Machine-learning estimates, not calculations

[surrogate HSE06] silicon, 1NN complex of the Pd_Si substitutional defect with Pt at a site normally held by Si: binding energy (positive if they attract) (Pd_Si(-1) + Pt_Si(-1) → Pd_Si–Pt_Si(-2)) = 1.02 eV
[ML-predicted HSE06] 4H-SiC, substitutional Co on the Si site next to a single Cl atom replacing Si: binding energy (positive if they attract) (Cl_Si(+1) + Co_Si(-2) → Cl_Si–Co_Si(-1)) = 1.38 eV